Values estimated by a neural network (not simulated directly).

When Ca3Y2Zn4 (P-3m1) is calculated with ML-r2SCAN meta-GGA, the width of the hyperbolic region is 0.00 eV.

When AsCo2Hf4P (Pm) is calculated with ML-r2SCAN meta-GGA, the abs. cross section per particle volume (small sphere in water, 400–700 nm) is 14 μm²/μm³.

We ran ML-r2SCAN+rVV10 on Ba(110) deposited on Si-terminated Mo5Si3(110) and found that its interface distance d_int is 2.2 angstrom.

When AlK2NaSb2 (Ibam) is calculated with ML-r2SCAN+rVV10 shifted to the HSE06 gap, the direct contribution to the absorption coefficient at 589 nm is 1 per μm.

When AlCo2InNi2Ti2 (P-4m2) is calculated with ML-r2SCAN meta-GGA, the DOS(EF) is 0.31 per eV per atom.

We ran ML-r2SCAN meta-GGA on Al2AuCa2MgSn6 (P2_1/c) and found that its second-order elastic constant C33 is 85 GPa.

When magnesium on the beryllium site (Mg(Be)) in As4Be2GeSn (I-4) (at the defect's most favorable μ limit) is calculated with ML-r2SCAN with HSE06 band edges (remark: further charges may be stable), the defect formation energy of the 0 charge state for EF at the valence band edge is 0.3 eV.

When GeIrLa (P4/nmm) is calculated with ML-r2SCAN+rVV10, the reflectivity (650 nm) is 47 %.

When Bi2Y3 (Pnma) is calculated with ML-r2SCAN+rVV10, the root-mean-square Fermi velocity is 2.2 ×10⁵ m/s.

When Au4Be3 (I-43d) is calculated with ML-r2SCAN meta-GGA, the reflectance dip wavelength is 442 nm.

When Zr15In2Mo3N28 (P4/n) is calculated with ML-r2SCAN meta-GGA, the cell volume per atom is 12 Å3/atom.

We ran ML-r2SCAN meta-GGA on Ga3Re4Tc (P4/mmm) and found that its slope of ln(magnetic moment) vs. ln(volume) is 5.6.